triclinic C6H12MnO14Sn2 (#2)
functional: ML-r²SCAN+U+rVV10
distance to the next conduction band of its spin: 0.09 eV

orthorhombic ClI3Pu (#74)
functional: ML-r²SCAN+rVV10
distance to the next conduction band of its spin: 0.02 eV

C4H4S2O10V4Zn (Cmcm)
functional: ML-r²SCAN+rVV10
distance to the next conduction band of its spin: 0.01 eV

monoclinic sodium lithium iron oxide (NaLi2Fe5O8) (#5)
functional: ML-r²SCAN+U
distance to the next conduction band of its spin: 0.04 eV

monoclinic barium strontium nickel fluoride (BaSr7Ni4F24) (#15)
functional: ML-r²SCAN+U
distance to the next conduction band of its spin: 0.01 eV

tetragonal Br10PU (#115)
functional: ML-r²SCAN+rVV10
distance to the next conduction band of its spin: 0.02 eV

triclinic CrF2O8P2SnV (#1)
functional: ML-r²SCAN+U
distance to the next conduction band of its spin: 0.28 eV

monoclinic barium strontium manganese oxide (BaSr8Mn5O19) (#4)
functional: ML-r²SCAN+U
distance to the next conduction band of its spin: 0.00 eV

rhombohedral potassium neptunium fluoride (KNpF6) (#166)
functional: ML-r2SCAN
distance to the next conduction band of its spin: 0.00 eV

KMnAlS4 (P2/m)
functional: ML-r²SCAN+U
distance to the next conduction band of its spin: 0.11 eV

Rb4BaNp3O12 (P1)
functional: ML-r2SCAN
distance to the next conduction band of its spin: 0.04 eV

triclinic CuGe2O8Rb6 (#1)
functional: ML-r2SCAN
distance to the next conduction band of its spin: 1.46 eV